amorphous B73Si27 oxide; ML-r²SCAN+rVV10 (remark: a learned potential made the glass); density 2.0 g/cm³
amorphous Ti56As44 (at.%); ML-r²SCAN+rVV10 (remark: a learned potential made the glass); density 5.2 g/cm³